Within ML-r²SCAN+rVV10, CaAg2(CO3)2 (P6/mmm, No. 191) is found to have a hole mass of 2.45 m_e.
Within ML-r²SCAN+rVV10, OsBr3F (Pmma, No. 51) is found to have a hole mass of 1.54 m_e.
K2Nb3F9 (C2/m) was studied in ML-r²SCAN+rVV10, where its hole mass equals 7.2 m_e.
Within ML-DFT (r2SCAN), SrYCuSe2S (Cmcm, No. 63) is found to have a hole mass of 0.95 m_e.
Within ML-r²SCAN+rVV10, averaged at 300 K, SrP2O6 (P-1) is found to have a mean hole mass of 5.7 mₑ.
Within ML-r²SCAN+rVV10, Ac2CuSbSe5 (Pnma) is found to have a hole mass of 1.49 m_e.
Ba2OSe (Cmc21, No. 36) was studied in ML-r²SCAN+rVV10, where its hole mass equals 1.42 m_e.
Ag2NiFeF6 (P-1, No. 2) was studied in ML-r²SCAN+U, where its hole mass equals 19.3 m_e.
Cs2LiMoBr6 (Fm-3m, No. 225) was studied in ML-r²SCAN+U+rVV10, where its hole mass equals 1.93 m_e.
Ca11SnP8 (C2/c, No. 15) was studied in ML-DFT (r2SCAN), where its hole mass equals 1.82 m_e.
K6Nb3PbI8Cl9 (P63mc, No. 186) was studied in ML-r²SCAN+rVV10, where its hole mass equals 3.5 m_e.
Tl2HfSi3O9 (P63/m, No. 176) was studied in ML-DFT (r2SCAN), where its hole mass equals 2.03 m_e.